Formula, Space group, System, Theory, Energy of formation [eV]
Ca₃Pd₂Zn₃, Cmcm, "neutral Zn monovacancy, Zn-rich chemical potentials", ML-DFT (PBEsol), 0.89
CaLaBHfO₆, Pc, "neutral O monovacancy, O-rich chemical potentials", ML-r2SCAN meta-GGA, 6.80
V4AlC2, P63/mmc, "neutral C vacancy, C-rich", ML-r2SCAN meta-GGA, 2.43
KTiO(AsO₄), Pnma, "neutral O monovacancy, O-rich chemical potentials", ML-r2SCAN meta-GGA, 2.38
C₅H₁₁GdO₈, P2₁/m, "neutral O monovacancy, O-rich chemical potentials", ML-r2SCAN+rVV10, 3.50
Y₃Cu₂RhSb₃, Pnma, "neutral Y monovacancy, Y-rich chemical potentials", ML-r2SCAN meta-GGA, 3.03
Ac₆Zn₂Ge₄C₂₅, Pm, "neutral Zn monovacancy, Zn-rich chemical potentials", ML-r2SCAN meta-GGA, 1.11
Li₂HgSnSe₄, I4̄, "neutral Li monovacancy, Li-rich chemical potentials", ML-r2SCAN+rVV10, 3.10
Bi12Ge5S28, P1, "neutral S vacancy, S-rich", ML-r2SCAN meta-GGA, 0.97
Sr₂BiZnO₅, Cmc2₁, "neutral O monovacancy, O-rich chemical potentials", ML-r2SCAN meta-GGA, 1.28
Li3Al7Ga7P25, I-4m2, "neutral P vacancy, P-rich", ML-r2SCAN meta-GGA, 1.54
Bi2ZnRhO6, P21/c, "neutral O vacancy, O-rich", ML-r2SCAN meta-GGA, 1.94
LaGa₂, P6/mmm, "neutral La monovacancy, La-rich chemical potentials", ML-r2SCAN meta-GGA, 4.33
Ti₂Hf₇N₁₀, Pm, "neutral N monovacancy, N-rich chemical potentials", ML-r2SCAN meta-GGA, 3.35
spinel Na₂MoO₄, -, "neutral O monovacancy, O-rich chemical potentials", ML-r2SCAN meta-GGA, 5.28
Sc₃ZrP₄, Pm3̄m, "neutral Zr monovacancy, Zr-rich chemical potentials", ML-r2SCAN meta-GGA, 4.86
MnPt₂Au, I4/mmm, "neutral Mn monovacancy, Mn-rich chemical potentials", ML-r2SCAN meta-GGA, 2.30
KMg₂V₄Si₈O₂₄, P2, "neutral K monovacancy, K-rich chemical potentials", ML-r2SCAN+U, 2.03
La₂NdCuAl₂O₉, C2/c, "neutral O monovacancy, O-rich chemical potentials", ML-r2SCAN meta-GGA, 1.69
Sc₆Ga₅Pt, R3̄c, "neutral Pt monovacancy, Pt-rich chemical potentials", ML-r2SCAN meta-GGA, 3.12
CaMg2MnS4, I4/mmm, "neutral S vacancy, S-rich", ML-r2SCAN meta-GGA, 4.34
SrAuGe₃, I4mm, "neutral Ge monovacancy, Ge-rich chemical potentials", ML-DFT-LDA, 0.59
K₂ThS₃, C2/m, "neutral Th monovacancy, Th-rich chemical potentials", ML-r2SCAN meta-GGA, 10.72
Y₄ON₃, C2/m, "neutral N monovacancy, N-rich chemical potentials", ML-r2SCAN meta-GGA, 4.75